All values below are estimates from a machine-learned model of what the named method would give, not calculations or measurements. Some random noise has been added.

What does ML-predicted r2SCAN give for the interface segregation energy of an interface between PtGe2 (CaCl2 type) and Ge(001) containing Te on the Ge sublattice (remark: an idealized interface)? -2.33 eV.
Entry for a defect pair in germanium with vanadium on a host lattice site next to the Ru interstitial: ML-predicted HSE06 pair binding energy (neutral charge states, negative if unbound) = 1.5 eV.
For a complex of an interstitial Al atom and one vanadium atom in an interstitial position at nearest-neighbour separation in ZnTe (F-43m), the pair binding energy (energy of the isolated neutral defects minus that of the neutral pair) expected from ML-predicted HSE06 is about 1.40 eV.
The predicted best-site segregation energy for the Pd interstitial at the interface of Si(110) with an overlayer of Mg (remark: an idealized interface), using ML-predicted r2SCAN, is about -2.1 eV.
The defect-pair binding energy (all species neutral, positive for attraction) that ML-predicted HSE06 assigns to HfO2 (Pca21) with Se at a site normally held by O sitting right next to the Co_i defect is 0.81 eV.
If ML-predicted HSE06 is used for rock-salt MgO with an extra Pd atom between lattice sites sitting right next to Al at an interstitial site, the resulting binding energy (separated minus paired, all defects neutral) is 3.4 eV.
Turning to one O atom in an interstitial position at the junction of amorphous Ga2O3 and Ge(001) (remark: an idealized interface; a learned potential made the glass), the ML-predicted r2SCAN dopant segregation energy amounts to -2.48 eV.
The ML-predicted HSE06 data give the neutral binding energy (referenced to the two isolated neutral defects, positive if pairing is favoured) for the C interstitial directly beside a single Pt interstitial in GaAs (F-43m) as 1.5 eV.
For the Pt_Si substitutional defect adjacent to vanadium on a host lattice site in silicon, the neutral-state binding energy expected from ML-predicted HSE06 is 1.8 eV.
The binding energy (separated minus paired, all defects neutral) that ML-predicted HSE06 assigns to a single As atom replacing O as a nearest neighbour of S occupying one O site in α-Al2O3 is about 0.5 eV.
The value we adopt for the ML-predicted r2SCAN interface segregation energy (lowest-energy interface site minus semiconductor bulk site) of an interstitial B atom placed at the Nb2AlC-on-Ge(110) interface (remark: an idealized interface) is -3.6 eV.
The ML-predicted r2SCAN result for the work of separation (relaxed separated slabs minus the joined interface, per unit area, with the impurity on its preferred side) of an overlayer of Os(0001) on ZrO2-ended BaZrO3(001) (cubic perovskite structure) with F at 5.7 atoms per nm² at the buried interface (remark: not checked against measurements) is about 0.7 J/m².
What does ML-predicted HSE06 give for the defect-pair binding energy (all species neutral, positive for attraction) of Bi occupying one S site and a single Na atom replacing W in adjacent positions in the monolayer WS2 lattice? 0.6 eV.
For the In(101)/RuSi(110) (caesium chloride structure) interface after the addition of 1/4 ML of B (remark: not checked against measurements), the work of separation (relaxed separated slabs minus the joined interface, per unit area, with the impurity on its preferred side) at the ML-predicted r2SCAN level of theory is 1.5 J/m2.
The predicted binding energy (separated minus paired, all defects neutral) for one Te atom in place of a host N atom next to Sb at a site normally held by N in wurtzite AlN, using ML-predicted HSE06, is 0.6 eV.
With exchange and correlation described by ML-predicted HSE06, the defect binding energy (pair and separate parts all uncharged, positive means bound) for a complex of an extra Fe atom between lattice sites and B substituting for Ge at nearest-neighbour separation in germanium is 1.4 eV.
